1L ZrS3/Cu(110) was studied in ML-r2SCAN+rVV10, where its unrelaxed work of separation W_sep equals 1.98 J/m2.
Within ML-r2SCAN+rVV10, 1L MoSSe (Se side down)/HfN(100) is found to have an unrelaxed work of separation W_sep of 1.19 J/m2.
Within ML-r2SCAN+rVV10, 1L PbI2/Cr(110) is found to have an unrelaxed work of separation W_sep of 2.32 J/m2.
monolayer SnS on ZrSiSe was studied in ML-r2SCAN+rVV10, where its unrelaxed work of separation W_sep equals 0.34 J/m2.
monolayer Sb2Te3 on Y(10-10) was studied in ML-r2SCAN+rVV10, where its unrelaxed work of separation W_sep equals 4.77 J/m2.
Within ML-r2SCAN+rVV10, 1L ZrSe2/VSe2 is found to have an unrelaxed work of separation W_sep of 0.27 J/m2.
monolayer phosphorene on Cu(111) was studied in ML-r2SCAN+rVV10, where its unrelaxed work of separation W_sep equals 1.49 J/m2.
Within ML-r2SCAN+rVV10, 1L SnO/graphite is found to have an unrelaxed work of separation W_sep of 0.22 J/m2.